Neither calculated nor measured, every value below is a machine-learned model's estimate of what the named method would find. Some random noise has been added.

Q: What is the surrogate HSE06 hybrid DFT neutral-pair binding energy (positive when the pair is more stable than its separate neutral parts) for 1L molybdenum ditelluride containing the Ti adatom and one As atom in place of a host Mo atom as nearest neighbours? A: about 2.9 eV.
Within the surrogate HSE06 hybrid DFT approximation, the E_bind (neutral pair from neutral constituents, isolated defects minus complex) for a Ta interstitial complexed with a W dopant on a B site in cubic boron monoarsenide (F-43m, No. 216) takes the value 1.83 eV.
In the surrogate HSE06 hybrid DFT description of a vacancy whose nearest neighbours include four In in silicon (Si) after capturing the Sc_i defect, the capture energy (drop in energy on adding one neutral interstitial to the neutral cluster) is 1.4 eV.
The table lists the surrogate HSE06 hybrid DFT binding energy of the complex for neutral pair from neutral constituents (positive means attraction) for a complex of interstitial platinum and an oxygen-site vacancy in ceria (CeO2) as 1.3 eV.
